Properties predicted by machine learning for possibly hypothetical materials.

crystal & space group & method & result \\
\hline
Be3CoP3S10 & P-1 & ML-r²SCAN+rVV10 & widest phononic band gap 64 cm-1 \\
NaInTe2 & I4/mcm & ML-r²SCAN+rVV10 & vibrational free energy F_vib at T = 100 K 7.5 meV/atom \\